ML-r2SCAN predicts that Mg5Al6O14 [R3] has a m_e* of 0.41 mₑ.
ML-r²SCAN+rVV10 with HSE06 band edges gives Ag(001) deposited on CaMoO4(001) (scheelite type) an n-type Schottky barrier of 0.49 eV.
ML-r2SCAN predicts that VRh2S2 [P-3m1] has a bulk elastic modulus of 146 GPa.
ML-r²SCAN with hybrid band edges predicts that the GaSb/a-Dy2O3 interface (remark: a learned potential made the glass; this method failed a lab check; 4f levels left out) has an electron injection barrier of 1.92 eV.
ML-r2SCAN predicts that Li2Ti2CoIrSi2 [P-1] has a direction-averaged phonon thermal conductivity of the isotopically pure crystal at 300 K from the Boltzmann transport equation with r2SCAN of 10.9 W/m-K.
ML-r²SCAN+U predicts that Mn and Sr on each other's sites in SrMnCr2Sn2O8 [P1, #1] (charge: 0) has a formation energy of a pair of neighbouring anti-site defects of 1.88 eV.
ML-HSE06 on a learned potential's paths predicts that Se migration by the vacancy mechanism in AlSbSe3 [Cmc21] (charge: -2, path: the easiest) has a migration barrier of 0.89 eV.
ML-r2SCAN predicts that a stack with a mixed oxide of terbium (75%) and barium (25%) between amorphous SiO2 and amorphous HfO2 (remark: a learned potential made the glass; this method failed a lab check; the HfO2 is largely crystalline) has a ΔV_th of -0.723 V.